Estimated by a model fitted to DFT

surrogate r2SCAN run on WS2 (P63/mmc), copper hopping between interstitial positions, bulk 2H, charge state 0 finished: migration barrier = 0.79 eV
ML-estimated HSE06 run on HfZrO4 (Pc), Ca on Zr's site next to In on Zr's site, an ordered alloy (remark: shallow levels aren't counted) finished: (0/-) thermodynamic transition level above the valence band edge = 0.89 eV